Machine-learning estimates, not calculations

According to ML-HSE06, boron interstitial migration in tetragonal InGaAs2 [P-4m2, No. 115] (ordered zinc-blende, -1 charge state) has a migration barrier of 1.06 eV.
At the ML-predicted r²SCAN level, vanadium migration by the interstitial mechanism in ZrO2 [P21/c] (monoclinic, charge +1) shows a migration barrier of 2.55 eV.
According to estimated HSE06, palladium interstitial migration in rhombohedral lithium tantalate [R3c, No. 161] (rhombohedral, +2 charge state) has a migration barrier of 1.96 eV.
According to surrogate HSE06, Zr migration by the interstitial mechanism in Sc2O3 [Ia-3] (bixbyite, charge +4) has a migration barrier of 2.3 eV.
At the ML-estimated r²SCAN level, As migration by the vacancy mechanism in CoSi2 [Fm-3m] (fluorite-type, on Si's site, paired with a vacancy of Si) shows a migration barrier of 1.95 eV.
According to ML-estimated r²SCAN, titanium interstitial migration in cubic zinc sulphide [F-43m, No. 216] (zinc-blende, +1 charge state) has a migration barrier of 1.32 eV.
According to ML-r²SCAN, nitrogen interstitial migration in cubic yttria [Ia-3, No. 206] (bixbyite, +1 charge state) has a migration barrier of 1.8 eV.
According to ML-predicted HSE06, nickel interstitial migration in cubic copper(I) oxide [Pn-3m, No. 224] (cuprite, +2 charge state) has a migration barrier of 0.52 eV.